Rough figures, taken from calculations and perturbed at random

## HfO2 (Pca21), F on O's site next to N on O's site
approximate HSE06 results
(0/−2) charge transition level below the CBM: 0.21 eV

## AlN (aluminium nitride), Sc-Y pair (Sc_{Al}–Y_{Al})
approximate HSE06 results
donor ionization energy (+1/0): 5.45 eV